ML-r2SCAN+rVV10 gives La6AsP2Te3 [C2/m] an elastic shear modulus of 38.5 GPa.
ML-r²SCAN gives K4RuO4 [P42212, no. 94] an elastic shear modulus of 16.4 GPa.
ML-r²SCAN gives NiHf3S6 [R-3, no. 148] an elastic shear modulus of 41.7 GPa.
ML-r²SCAN predicts that Ti2S3 (titanium(III) sulfide) [P21/m, no. 11] has an elastic shear modulus of 48.5 GPa.